Approximate values from a learned model for possibly hypothetical materials

According to ML-r²SCAN, NiPt₃Cr₄ (Pmmm) has a colour CIELAB (L*) of 80.6.

According to ML-r²SCAN, CaScZnAl (F4̄3m) has a colour CIELAB (L*) of 76.9.

According to ML-r²SCAN, Pt₂CuSi (Cmcm) has a colour CIELAB (L*) of 77.3.

At the ML-r²SCAN level, Dy2Sc3S6 (C2/m) shows a colour CIELAB (L*) of 40.3.